# Estimates from a network trained on simulations (not first-principles results)

Compound & Space group & Case & Method & Remark & Result \\
\hline
Ni (100)/B$_{6}$P (10$\bar{1}$1) stack, coincidence cell 2 & - & - & ML-r2SCAN+rVV10 with HSE06 band edges & this method failed a lab check & n-SBH 1.6 eV \\
Ba2ZrTe4 & P21/m & - & ML-r2SCAN+rVV10 & - & conduction-band effective mass 0.9 m_0 \\
Ruddlesden–Popper Sr$_{3}$Sn$_{2}$O$_{7}$ & Cmc2$_{1}$ & - & ML-DD-r2SCANH with spin-orbit coupling & - & predicted band gap 5.5 eV \\
In2Cu2Ni3PdAu5 & R3m & neutral Au vacancy, Au-rich & ML-r2SCAN & - & formation energy 0.5 eV \\
IrO$_{2}$ (110)/1L MoSi$_{2}$N$_{4}$ contact & - & - & ML-r2SCAN+rVV10 & - & unrelaxed interfacial cleavage energy 0.5 J m-2 \\
C14H8Br2N2O2Fe & P-1 & - & ML-HSE06 & - & predicted band gap 3.0 eV \\
(11$\bar{1}$)-oriented C$_{12}$H$_{13}$Cl$_{3}$N$_{4}$O surface & P$\bar{1}$ & - & ML-r2SCAN+rVV10 & - & ionisation energy 5.7 eV \\
KNaLu$_{2}$O$_{4}$ & R3m & - & ML-HSE06 & - & predicted band gap 5.3 eV \\